compound & theory & remark & electron barrier [eV] \\
\hline
Sc$_5$Si$_3$/Si (001), with interfacial Y & ML-r2SCAN with HSE06 band edges & this method failed a lab check & 0.1 \\
Sc$_5$Si$_3$/Si (110), with interfacial Au & ML-r2SCAN with HSE06 band edges & this method failed a lab check & 0.3 \\
ErAu$_2$/In$_2$AsP (110) & ML-r2SCAN with HSE06 band edges & this method failed a lab check; 4f levels left out & -0.2 \\
Pt3Si on c-BN(001) & ML-r2SCAN with HSE06 band edges & this method failed a lab check & 3.3 \\
Pd$_3$Sn/Ga$_2$AsSb (001) & ML-r2SCAN with HSE06 band edges & this method failed a lab check & 0.2 \\
ZrN/Si (111), with interfacial Mo & ML-r2SCAN with HSE06 band edges & this method failed a lab check & 0.4 \\
PtSi/F-terminated diamond (111) & ML-r2SCAN with HSE06 band edges & this method failed a lab check & 1.0 \\
EuSi2 on AlN(0001) & ML-r2SCAN with HSE06 band edges & this method failed a lab check & 1.8 \\
MgGa2 on InAlP2(001) & ML-r2SCAN with HSE06 band edges & this method failed a lab check & 1.0 \\
LaS/c-BN (110) & ML-r2SCAN with HSE06 band edges & this method failed a lab check & 1.7 \\
Hf$_3$Si$_2$/ZnO (000$\bar{1}$) & ML-r2SCAN with HSE06 band edges & this method failed a lab check & 0.1 \\
HfNi$_2$Si$_2$/Si (111) & ML-r2SCAN with HSE06 band edges & this method failed a lab check & 0.5 \\
Re2P on SiGe(001) & ML-r2SCAN with HSE06 band edges & this method failed a lab check & 0.7 \\
PdSn$_4$/GaN (0001) & ML-r2SCAN with HSE06 band edges & this method failed a lab check & 1.0 \\
ErH2 on Ge(111) & ML-r2SCAN with HSE06 band edges & this method failed a lab check; 4f levels left out & 0.4 \\
WGe$_2$/SiGe (001) & ML-r2SCAN with HSE06 band edges & this method failed a lab check & 0.7 \\
AuGa on SiGe(110) & ML-r2SCAN with HSE06 band edges & this method failed a lab check & 0.9 \\
TaAl3 on CdSe(10-10) & ML-r2SCAN with HSE06 band edges & this method failed a lab check & -0.3 \\
V$_2$Ga$_5$/AlGaSb$_2$ (001) & ML-r2SCAN with HSE06 band edges & this method failed a lab check & 0.6 \\
RhSi on ZnO(0001) & ML-r2SCAN with HSE06 band edges & this method failed a lab check & -0.5 \\
TiRh$_3$/c-BN (001) & ML-r2SCAN with HSE06 band edges & this method failed a lab check & 3.6 \\
NbPt$_2$/ZnO (10$\bar{1}$0) & ML-r2SCAN with HSE06 band edges & this method failed a lab check & -0.1 \\
Co$_2$P/AlGaN$_2$ (000$\bar{1}$) & ML-r2SCAN with HSE06 band edges & this method failed a lab check & 1.8 \\
Ti$_4$P$_3$/GaN (10$\bar{1}$0) & ML-r2SCAN with HSE06 band edges & this method failed a lab check & 0.8 \\